Machine-learning estimates, not calculations

Formula, Functional, Work of separation [J/m²]
film of praseodymium hexaboride (111) on tantalum nitride (10-10) [P-6m2], ML-r2SCAN+rVV10, 1.5